Estimated by a model fitted to DFT

Q: What does ML-HSE06 give for the nearest-neighbour pair of one P atom in place of a host O atom and substitutional Zr on the Hf site in HfO2 (Pca21) (remark: shallow levels aren't counted)?
A: The transition level above valence band (+3/+1) is 2.4 eV.

Task: estimate the ML-estimated HSE06 result for the Li_Al-V_Al complex in corundum (Al2O3) (remark: shallow levels aren't counted).
Answer: transition level above valence band (-2/-3) 2.15 eV

Q: What does ML-predicted HSE06 give for the first-neighbour pair formed by one I atom in place of a host Si atom and the Pd-on-C substitution in 4H-SiC (remark: shallow levels aren't counted)?
A: The +2/+1 ionization level above the VBM is 1.16 eV.